Rough figures, taken from calculations and perturbed at random

| Crystal | Symmetry | System | Theory | Remark | Migration barrier (in all three dimensions) [eV] |
|---|---|---|---|---|---|
| ZnTe | F-43m | N migration by the interstitial mechanism, zinc-blende, charge -1 | approximate r²SCAN | The final single points moved r2SCAN's barrier by +0.13 eV, so it depends on the k-points, or on which electronic state a run finds | 0.5 |